Machine-learning estimates, not calculations

ML-estimated r2SCAN+rVV10 gives the P-31c Ti6O(10-10)/I-42d CuBSe2(103) interface (remark: this method failed a lab check: work of separation) a work of separation of 3.3 J/m^2.
ML-estimated r2SCAN+rVV10 gives the Pnma SRO(010)/Pm-3m potassium magnesium hydride (100) interface (remark: this method failed a lab check: work of separation) a work of separation of 1.56 J/m^2.
ML-estimated r2SCAN+rVV10 predicts that the Pmmn ruthenium diboride (110)/Fd-3m silicon(100) interface (remark: this method failed a lab check: work of separation) has a work of separation of 2.37 J/m^2.
ML-estimated r2SCAN+rVV10 gives the P-62m palladium silicide (11-21)/Pmn21 tungsten ditelluride (001) interface a work of separation of 0.82 J/m^2.
ML-estimated r2SCAN+rVV10 predicts that Pnma NaMgF3(001) on Cmcm Sr2Ta2O7(010) has a work of separation of 0.84 J/m^2.
ML-estimated r2SCAN+rVV10 gives the P-3m1 platinum ditelluride (0001)/P63/m Ba4Ta2O9(0001) interface (remark: this method failed a lab check: work of separation) a work of separation of 0.32 J/m^2.
ML-estimated r2SCAN+rVV10 predicts that the Pm-3m barium stannate (110)/Amm2 barium titanate (100) interface has a work of separation of 1.51 J/m^2.
ML-estimated r2SCAN+rVV10 predicts that the P-421m barium triselenide (001)/F-43m boron nitride (110) interface has a work of separation of 0.31 J/m^2.
ML-estimated r2SCAN+rVV10 gives Fm-3m TbAs(100) on Fddd SrN6(001) (remark: this method failed a lab check: work of separation) a work of separation of 0.58 J/m^2.
ML-estimated r2SCAN+rVV10 predicts that Pm-3n Mo3Si(110) on Pm-3m SrHg(111) has a work of separation of 2.38 J/m^2.
ML-estimated r2SCAN+rVV10 predicts that the Fm-3m zirconium nitride (100)/P63/m praseodymium bromide (11-20) interface (remark: this method failed a lab check: work of separation) has a work of separation of 0.58 J/m^2.
ML-estimated r2SCAN+rVV10 predicts that the I41/amd scandium vanadate (101)/R3m molybdenum disulfide (0001) interface has a work of separation of 0.43 J/m^2.
ML-estimated r2SCAN+rVV10 gives R-3m RbNdSe2(10-11) on Cmcm SnSe(010) a work of separation of 0.26 J/m^2.
ML-estimated r2SCAN+rVV10 gives the I4/mcm Nb5Ge3(110)/Cmcm zirconium monosilicide (010) interface a work of separation of 3.42 J/m^2.
ML-estimated r2SCAN+rVV10 predicts that R-3m Bi4Se3(0001) on F-43m ZnTe(110) (remark: this method failed a lab check: work of separation) has a work of separation of 0.26 J/m^2.
ML-estimated r2SCAN+rVV10 gives I4/mcm Ir3Si(101) on Pnnm InS(010) (remark: this method failed a lab check: work of separation) a work of separation of 2.24 J/m^2.
ML-estimated r2SCAN+rVV10 predicts that the P-31m barium antimonate (10-11)/R-3 zinc metatitanate (10-14) interface has a work of separation of 1.22 J/m^2.
ML-estimated r2SCAN+rVV10 gives the Fm-3m potassium sulfide (110)/Fm-3m silver bromide (100) interface a work of separation of 0.78 J/m^2.
ML-estimated r2SCAN+rVV10 gives the I41/amd tin(110)/Pnma lanthanum yttrium oxide (001) interface (remark: this method failed a lab check: work of separation) a work of separation of 1.03 J/m^2.
ML-estimated r2SCAN+rVV10 gives the Imm2 copper germanium telluride (101)/P42/nmc zirconia(101) interface (remark: this method failed a lab check: work of separation) a work of separation of 0.76 J/m^2.
ML-estimated r2SCAN+rVV10 gives Im-3m Na(110) on P4132 Ta3Al2C(110) a work of separation of 1.36 J/m^2.
ML-estimated r2SCAN+rVV10 gives P4/mmm FePt(001) on P63mc BeO(10-10) (remark: this method failed a lab check: work of separation) a work of separation of 1.32 J/m^2.
ML-estimated r2SCAN+rVV10 gives P41212 SiO2(100) on Pm-3m KMgH3(110) a work of separation of 2.31 J/m^2.
ML-estimated r2SCAN+rVV10 gives the Pm-3m NbRh3(111)/Fm-3m magnesium stannide (111) interface (remark: this method failed a lab check: work of separation) a work of separation of 2.53 J/m^2.
ML-estimated r2SCAN+rVV10 predicts that the Pnnm chromium tetraboride (101)/Pm-3m NbIr3(100) interface has a work of separation of 5.32 J/m^2.
ML-estimated r2SCAN+rVV10 predicts that Fd-3m ZrMo2(110) on P-3m1 Ta2C(0001) has a work of separation of 4.67 J/m^2.
ML-estimated r2SCAN+rVV10 gives P63/mmc Sr(10-11) on Fm-3m MgO(100) (remark: this method failed a lab check: work of separation) a work of separation of 0.26 J/m^2.
ML-estimated r2SCAN+rVV10 predicts that the I4/mcm copper dialuminide (101)/Pnma dicalcium silicide (100) interface (remark: this method failed a lab check: work of separation) has a work of separation of 1.29 J/m^2.
ML-estimated r2SCAN+rVV10 predicts that the R-3m LiPb(10-11)/P63/mmc Ta2GaC(0001) interface has a work of separation of 2.65 J/m^2.
ML-estimated r2SCAN+rVV10 predicts that the P63/mmc Ti2GaN(0001)/I4/mmm bismuth oxytelluride (103) interface (remark: this method failed a lab check: work of separation) has a work of separation of 3.65 J/m^2.
ML-estimated r2SCAN+rVV10 gives the P63/m Ti3Se4(10-10)/Pnnm platinum dioxide (010) interface (remark: this method failed a lab check: work of separation) a work of separation of 2.6 J/m^2.
ML-estimated r2SCAN+rVV10 gives the Fdd2 Sr3P4(010)/P63mc gallium nitride (11-20) interface a work of separation of 0.89 J/m^2.